Rough figures, taken from calculations and perturbed at random.

The approximate r²SCAN with HSE06 band edges functional places the p-type Schottky barrier height for the AlN (000-1)–OsO2 interface (remark: this method failed its lab check) at about 3.1 eV.
The table lists the approximate r²SCAN+rVV10 with HSE06 band edges p-type Schottky barrier height for hexagonal PtSb (10-10) on top of rhombohedral YOF (0001) (remark: this method failed a lab check: a barrier's change between two metals on one substrate) as about 3.2 eV.
When the Ge (110)–ScPt interface (remark: this method failed its lab check) is treated with approximate r²SCAN with HSE06 band edges, the p-type Schottky barrier height is about 0.3 eV.
Result for Pt2Ge on β-Ga2O3(100) (remark: this method failed its lab check), approximate r²SCAN with HSE06 band edges level, p-type Schottky barrier height: 3.26 eV.
